Surrogate-model predictions for real and hypothetical materials (not simulated directly).

Formula & Symmetry & Functional & Predicted band gap [eV] \\
\hline
SrCa$_2$Ni & #63 & ML-r²SCAN+rVV10 & 0.00 \\